# Surrogate-model predictions for real and hypothetical materials (not first-principles results)

Formula  Space group  Case  Functional  Remark  Result
1L-GeSe on a Bi(0001) electrode  -  -  ML-r²SCAN+rVV10  -  unrelaxed work of separation 0.40 J/m²
HgGa2SiAs4  I-4, no. 82  -  ML-HSE06  -  energy of formation -0.23 eV/atom
Ba5La2Mn17  P3m1, no. 156  -  ML-r2SCAN  -  shear modulus 18.4 GPa
Ga8NiSnSe14  P3_221, no. 154  -  ML-r2SCAN  without LO-TO splitting  top optical phonon 279 cm-1
body-centered cubic niobium  -  copper dissolved at low concentration  ML-r2SCAN  -  heat of solution from its element 0.46 eV
Cd0.1875Zn0.8125Se/Zn0.8125Mg0.1875S0.5Se0.5 on a (001) GaP0.75Sb0.25 substrate  -  -  ML-HSE06 + spin-orbit coupling  this method failed a lab check  hole barrier from the first layer into the second 0.49 eV
Rb2AlTa3O12  R-3m, no. 166  -  ML-r2SCAN  -  energy of formation -2.61 eV/atom
Cd3FeAlO6  Pnnm  -  ML-r2SCAN  -  mean electron mass 0.33 m_e
AgZnInTe3  Cm, no. 8  -  ML-r²SCAN and r²SCAN+rVV10  -  electronic permittivity 9.1
amorphous IGZO (In:Zn:Ga = 69:23:8)  -  -  ML-r²SCAN+rVV10  a learned potential made the glass  Young's modulus 106 GPa
Cs2In3Cu2Sb3Pt2  Cmcm, no. 63  -  ML-HSE06  -  estimated band gap 0.00 eV
KBa2Nb3O10  P4/mmm, no. 123  neutral missing O atom (v_{O}), under oxygen-rich conditions  ML-r2SCAN  -  defect formation energy 4.01 eV
Sr4In5Si23C3 (110)  Pmn2_1, no. 31  -  ML-r2SCAN  -  surface energy 1.02 J/m2
ScMnAu2  P4/mmm, no. 123  -  ML-r2SCAN  -  plasma frequency 5.26 eV
Pb0.5Sr0.5ZrO3/KSb0.75Ta0.25O3 on a (001) PrScO3 substrate  -  -  an ML model of a dielectric-dependent hybrid + spin-orbit coupling  this method failed a lab check  electron barrier from the first layer into the second -2.80 eV
amorphous Pb44Bi35Se11W10 oxide  -  -  ML-r²SCAN+rVV10  a learned potential made the glass  density 7.82 g/cm³